compound, space group, system, method, ionization potential [eV]
CdZrN2, I-42d, "(110) surface, from the bulk band edges", ML-r2SCAN meta-GGA, 4.50
W₃Y₂Ba₆O₁₈(0001), R-3m, from the bulk band edges, ML-r2SCAN meta-GGA, 4.97
Zn₂CaAs₂(0001), P-3m1, from the bulk band edges, ML-r2SCAN meta-GGA, 4.51
Li₂C₂(311), Cmce, from the bulk band edges, ML-HSE06 hybrid DFT, 6.44
Ti₂Al₅LiO₁₂(110), Pbam, from the bulk band edges, ML-r2SCAN meta-GGA, 7.12
Na₂RbBO₃(001), Pmmn, from the bulk band edges, ML-HSE06 hybrid DFT, 3.35
Rh2O3(II)-type Ga₂O₃(001), -, from the bulk band edges, ML-r2SCAN meta-GGA, 7.87
TlBF₄(001), Pnma, from the bulk band edges, ML-r2SCAN meta-GGA, 8.17